Neural-network predictions for materials that may not exist (not calculations):

Ti10InGa3Ni2O20 (No. 26) was studied in ML-r2SCAN+U, where its valence-band hole effective mass equals 5.2 m_e.